Surrogate-model predictions

| compound | space group | case | functional | remark | result |
|---|---|---|---|---|---|
| cubic Y2O3 | - | substitutional Al impurity at the Y site neighboring a substitutional Ta impurity at the Y site | estimated HSE | shallow levels aren't counted | (-1/-2) CTL above the VBM 5.49 eV |
| 3C-SiC | F-43m | B on C's site next to interstitial Ni | estimated HSE | - | association energy (isolated defects minus complex) for p-type limit, E_F = E_v 1.2 eV |
| 2H-WSe2 | - | substitutional S impurity at the Se site neighboring a vacancy on the Se sublattice | ML-predicted HSE | shallow levels aren't counted | (0/-1) CTL above the VBM 1.08 eV |
| cubic InP | F-43m | substitutional O impurity at the P site neighboring K in an interstitial position | surrogate HSE | shallow levels aren't counted | (+2/+1) CTL above the VBM 0.78 eV |